Estimates for ideal, clean interfaces

estimated r²SCAN+rVV10 predicts that NbC(100) (Fm-3m) with a Co2AlSi2(01-11) (P-3m1) overlayer has a work per unit area to separate the interface into two free surfaces of 2 J m-2.
estimated r²SCAN+rVV10 gives Cu(100) (Fm-3m) with a SrPd5(10-10) (P6/mmm) overlayer a work per unit area to separate the interface into two free surfaces of 3.3 J m-2.
estimated r²SCAN+rVV10 predicts that NbSe3(001) (P21/m) with a Ru(10-10) (P63/mmc) overlayer has a work per unit area to separate the interface into two free surfaces of 2.6 J m-2.
estimated r²SCAN+rVV10 predicts that Pm-3m YPd3(100) on Pm-3m FeRh(110) has a work per unit area to separate the interface into two free surfaces of 3.6 J m-2.
estimated r²SCAN+rVV10 gives Co2MnSi(110) (Fm-3m) with a Sr2Nb5O9(001) (P4/mmm) overlayer a work per unit area to separate the interface into two free surfaces of 1.7 J m-2.
estimated r²SCAN+rVV10 predicts that CaI2(0001) (P-3m1) with a TiSi2(021) (Cmcm) overlayer (remark: this method failed a lab check: work of separation) has a work per unit area to separate the interface into two free surfaces of 0.2 J m-2.
estimated r²SCAN+rVV10 gives NaHF2(01-12) (R-3m) with a Nb2GaC(0001) (P63/mmc) overlayer (remark: this method failed a lab check: work of separation) a work per unit area to separate the interface into two free surfaces of 0.6 J m-2.
estimated r²SCAN+rVV10 gives PdAs2(100) (Pa-3) with a ZrRh3(100) (Pm-3m) overlayer a work per unit area to separate the interface into two free surfaces of 3.3 J m-2.
estimated r²SCAN+rVV10 predicts that ScAl3(100) (Pm-3m) with a ZrGe(110) (Pnma) overlayer has a work per unit area to separate the interface into two free surfaces of 2.1 J m-2.
estimated r²SCAN+rVV10 predicts that MnBi(10-10) (P63/mmc) with a ScAl3(100) (Pm-3m) overlayer has a work per unit area to separate the interface into two free surfaces of 1.4 J m-2.
estimated r²SCAN+rVV10 predicts that the AlPO4(10−12) (berlinite type)/CuPd(110) interface (remark: this method failed a lab check: a work of adhesion's change between two substrates) has a reversible work per unit area to separate the interface into two free surfaces of 0.6 J m-2.
estimated r²SCAN+rVV10 gives FeP2(010) (Pnnm) with an Al(110) (Fm-3m) overlayer (remark: this method failed a lab check: work of separation) a work per unit area to separate the interface into two free surfaces of 1.9 J m-2.